amorphous Mg66Si34 oxynitride with 22% N by ML-r2SCAN (remark: a learned potential made the glass) → formation energy -2.46 eV/atom
melt-quenched amorphous SiLaOx (Si:La = 58:42) by ML-r2SCAN (remark: a learned potential made the glass) → formation energy -3.29 eV/atom
melt-quenched amorphous Si-Sc-Y-Ti-O-N (cation ratio Si:Sc:Y:Ti = 38:30:29:3, N/(N+O) = 0.23) by ML-r2SCAN (remark: a learned potential made the glass) → formation energy -2.95 eV/atom
amorphous As52Sr48 oxynitride with 38% N by ML-r2SCAN (remark: a learned potential made the glass) → formation energy -1.88 eV/atom
melt-quenched amorphous Ga-Al-O-N (cation ratio Ga:Al = 56:44, N/(N+O) = 0.12) by ML-r2SCAN (remark: a learned potential made the glass) → formation energy -2.41 eV/atom
amorphous Al77Ta17Si6 oxide by ML-r2SCAN (remark: a learned potential made the glass) → formation energy -3.07 eV/atom
melt-quenched amorphous Si-Hf-Sr-O-N (cation ratio Si:Hf:Sr = 68:24:8, N/(N+O) = 0.24) by ML-r2SCAN (remark: a learned potential made the glass) → formation energy -2.53 eV/atom
amorphous Ge14As10Te32Se44 by ML-r²SCAN+D3 (remark: a learned potential made the glass) → formation energy -0.02 eV/atom
melt-quenched amorphous AlSiMgOx (Al:Si:Mg = 52:30:18) by ML-r2SCAN (remark: a learned potential made the glass) → formation energy -3.02 eV/atom
amorphous O62Sc23Mg15 oxide by ML-r2SCAN (remark: a learned potential made the glass) → formation energy -2.68 eV/atom
melt-quenched amorphous AlSiYTaOx (Al:Si:Y:Ta = 38:27:19:16) by ML-r2SCAN (remark: a learned potential made the glass) → formation energy -3.17 eV/atom
amorphous As53Ta40Y7 oxynitride with 19% N by ML-r2SCAN (remark: a learned potential made the glass) → formation energy -2.15 eV/atom
melt-quenched amorphous silicon scandium oxide (Sc/(Si+Sc) = 0.24) by ML-r2SCAN (remark: a learned potential made the glass) → formation energy -3.06 eV/atom
melt-quenched amorphous Si–Te–Se (4 at.% Si, 17 at.% Te and 79 at.% Se) by ML-r²SCAN+D3 (remark: a learned potential made the glass) → formation energy 0.03 eV/atom
melt-quenched amorphous Si-Ta-O-N (cation ratio Si:Ta = 78:22, N/(N+O) = 0.37) by ML-r2SCAN (remark: a learned potential made the glass) → formation energy -2.11 eV/atom
melt-quenched amorphous LaSiAlTiOx (La:Si:Al:Ti = 54:31:10:5) by ML-r2SCAN (remark: a learned potential made the glass) → formation energy -3.44 eV/atom